InTaO₄(010)/Ba(110) interface | ML-r2SCAN+rVV10 with HSE06 band edges | n-type SBH: 1.11 eV
Ni(001) on Bi2O3(010) (bismite structure) | ML-r2SCAN+rVV10 with HSE06 band edges | n-type SBH: 1.26 eV
Nb₂O₅(110)/RuAl(110) interface | ML-r2SCAN+rVV10 with HSE06 band edges | n-type SBH: 0.85 eV
HfSiO₄(101)/TiN(001) interface | ML-r2SCAN+rVV10 with HSE06 band edges | n-type SBH: 2.81 eV
NaCl(001)/In(101) interface | ML-r2SCAN+rVV10 with HSE06 band edges | n-type SBH: 2.71 eV
BaO(110)/Cu(001) interface | ML-r2SCAN+rVV10 with HSE06 band edges | n-type SBH: 0.76 eV
Hf(0001) on PbF2(110) (fluorite structure) | ML-r2SCAN+rVV10 with HSE06 band edges | n-type SBH: 2.06 eV
TiN(001) on BeAl2O4(101) (olivine structure) | ML-r2SCAN+rVV10 with HSE06 band edges | n-type SBH: 3.65 eV